Compound  Space group  Functional  ε(0)
Ag2 Ge1 S2 Te1  R3  ML-r2SCAN meta-GGA  12
bismuth scandium oxide (BiScO₃)  R3c  ML-r2SCAN meta-GGA  35
magnesium beryllium cadmium selenide (Mg₇Be₄CdSe₁₂)  Cmc2₁  ML-r2SCAN meta-GGA  8
C₁₅H₁₂BrN₃O  P2₁  ML-r2SCAN meta-GGA  4.0
Ca3NF3  P21/m  ML-r2SCAN meta-GGA  12
ZnMnUO6  P-31c  ML-r2SCAN+U and HSE06  21
BiSbF8  P21/m  ML-r2SCAN and r2SCAN+rVV10  10
calcium thulium oxide (Ca₂Tm₂O₅)  R3m  ML-r2SCAN meta-GGA  14
calcium phosphide (Ca₃P₂)  C2/m  ML-r2SCAN and r2SCAN+rVV10  15
Na2WO4  Fd-3m  ML-PBE0  6.0
NaSmO2  I41/amd  ML-r2SCAN meta-GGA  17
RbSc7Cu4Te13  F-43m  ML-r2SCAN meta-GGA  19
Ho2Ge2O7  C2/c  ML-HSE06 hybrid DFT  10
strontium cobalt niobium oxide (SrCo₂Nb₂O₈)  I4₁/acd  ML-r2SCAN+U and HSE06  14
barium beryllium tin telluride (BaBeSnTe₃)  P2₁/m  ML-r2SCAN and r2SCAN+rVV10  22
Ga2 Ho2 Mo1 O14 Sr5  P1  ML-r2SCAN meta-GGA  25
CoHfF6  R-3  ML-r2SCAN+U and HSE06  5.7
B1 Cl4 Hg1  P1̄  ML-r2SCAN and r2SCAN+rVV10  6.5
barium magnesium antimonide (BaMg₂Sb₂)  P3̄m1  ML-r2SCAN and r2SCAN+rVV10  14
Dy2 S3 Sc2 Te3  P1̄  ML-r2SCAN meta-GGA  19
C₂H₅N₄O₃PZn  C2/c  ML-HSE06 hybrid DFT  4.7
Ra4CaMn2MoO12  R3m  ML-r2SCAN+U and HSE06  22
rubidium magnesium zinc selenide (Rb₂MgZn₂Se₄)  Ibam  ML-r2SCAN meta-GGA  9
ReCl4  P2/c  ML-r2SCAN and r2SCAN+rVV10  5.8
La2Mn2O7  P1  ML-PBEsol+U  32
KCrV2O7  P2/c  ML-r2SCAN+U and HSE06  12
P1 Se1  R3m  ML-r2SCAN and r2SCAN+rVV10  10
V8Sn3Ge2P12O55  Amm2  ML-r2SCAN+U and HSE06  10
YGa15Ag3Bi3Te30  P3  ML-r2SCAN+rVV10  16
B3 H1 Li1 Na1 O8 Si1  P2₁/c  ML-r2SCANh  5.3
Sr2LuSbO6  R-3  ML-HSE06 hybrid DFT  20
magnesium vanadium oxide (Mg₃V₂O₈)  P4/nmm  ML-r2SCAN+D4  9